These calculated values have been blurred a little, so none is exact.

The E_bind (energy cost of separating the pair) for H_i[+1] + H_i[+1] -> (H_i–H_i)[+2] for the H–H complex (H_i–H_i) in rhombohedral perovskite lanthanum aluminate, according to approximate DFT-HSE06, is -0.25 eV.
Note that the approximate DFT-HSE06 segregation energy from bulk Ge for GaAs on Ge(110) with Tl incorporated on Ge sites at the interface (2D concentration of 1.46×10¹⁴ atoms per cm²) is -0.10 eV.
If approximate DFT-HSE06 is used for the vacancy–vacancy complex (V_O–V_Be) in bromellite (beryllium oxide) (remark: v_Be–v_O(-4) is lower with its parts further apart; v_Be–v_O(-4) may not be converged), the resulting E_CBM - E(-4/-2) is -0.16 eV.
Entry for Pmn21 Cu2MgSiS4(110) on R-3m La2GeI2(0001): approximate r2SCAN+rVV10 with HSE06 band edges valence-band edge of Cu2MgSiS4 above that of La2GeI2 = -0.1 eV.
The predicted conduction-band edge of In0.125Al0.875Sb above that of Al0.625Ga0.375Sb for Al0.625Ga0.375Sb/In0.125Al0.875Sb on AlSb(001), using approximate HSE06 with spin–orbit coupling, is about -0.02 eV.
Turning to FeAs2(001)/CdTe(110), the approximate r2SCAN+rVV10 with HSE06 band edges valence-band edge of FeAs2 above that of CdTe amounts to 0.12 eV.
Our approximate DFT-r2SCAN estimate of the bulk-to-interface segregation energy ΔE_seg (In0.25Ga0.75N bulk reference) for substitutional As on the N site at the In0.25Ga0.75N/GaN(0001) interface (2D concentration of 0.71×10¹⁴ atoms per cm²) is -0.1 eV.
Our approximate r2SCAN+rVV10 with HSE06 band edges estimate of the valence-band edge of SnSe2 above that of GaSe for a bilayer with GaSe on top of SnSe2 (remark: this method failed a lab check: barrier for holes) is about -0.43 eV.
The predicted unrelaxed work of separation for crystalline Os3Pt on amorphous HfSiO4 with 2 O/nm² between them (remark: a learned potential made the glass), using approximate DFT-r2SCAN, is 1.44 J/m2.
For Ga substituting for Si in plane 3 (site 1, 4 Si neighbors) at the a-Ti0.50Si0.50/Si interface, sample 7, the approximate HSE06 with spin–orbit coupling segregation energy with respect to a bulk site is about -1.1 eV.
Checked the approximate DFT-r2SCAN bulk-to-interface segregation energy ΔE_seg (GaN bulk reference) for the B-on-Al or B-on-Ga substitutional defect at the interface of AlN on (0001) GaN (2D concentration of 0.71×10¹⁴ atoms per cm²) and got about 0.0 eV.
In this work, the E_CBM - E(0/+1) for the Cu–C complex (Cu_i–C_O) in α-quartz silica (P3221, no. 154) at the approximate DFT-HSE06 level is about 4.5 eV.
The approximate DFT-HSE06 prediction for the 3D migration energy barrier E_m of diffusion of Ga-site Mg via Ga vacancies in zinc-blende gallium arsenide (-4 charge state) (remark: The guest and the vacancy have formal charges of one sign, so they may repel, and be kept together only by the definition; In r2SCAN a form with the empty site further from the guest, or the host further rearranged, lies up to 0.2 eV below the lowest compact form; The r2SCAN search in 216 sites also met a path whose top is at only about 1.8 eV) is about 2.39 eV.
The approximate DFT-HSE06 functional places the bulk-to-interface segregation energy ΔE_seg (Si0.5Ge0.5 bulk reference) for Sn in place of Ge or Si at the interface of Si0.5Ge0.5 on Si(111) (1.95×10¹⁴ per cm²) (remark: the alloy is an ordered stand-in) at -0.1 eV.
We report the approximate r2SCAN with hybrid band edges valence-band edge of MoS2 above that of Hf0.9Sc0.1O1.95 for amorphous Hf0.9Sc0.1O1.95 on top of MoS2 monolayer (remark: a learned potential made the glass; this method failed its lab check) as about 1.6 eV.
The value we adopt for the approximate DFT-r2SCAN bulk-to-interface segregation energy ΔE_seg (Si0.5Ge0.5 bulk reference) of interstitial fluorine at the interface of Si0.5Ge0.5 grown on (001)-oriented silicon (2D concentration of 1.69×10¹⁴ atoms per cm²) (remark: the alloy is an ordered stand-in) is about 0.1 eV.
